Rough figures, taken from calculations and perturbed at random

With approximate DFT-HSE06, we obtain for the vacancy-calcium pair (v_Al–Ca_Al) in alpha-aluminum oxide (remark: Ca_Al–v_Al(0) can rearrange into a lower defect; Ca_Al–v_Al(-1) can rearrange into a lower defect; Ca_Al–v_Al can rearrange into a lower defect) a (0/-1) thermodynamic transition level below the conduction band edge of 6.13 eV.

With approximate DFT-HSE06, we obtain for Zr on Al's site next to interstitial H in wurtzite AlN (space group P63mc) (remark: at or just beyond a band edge in HSE06) a (-1/-2) thermodynamic transition level below the conduction band edge of -0.26 eV.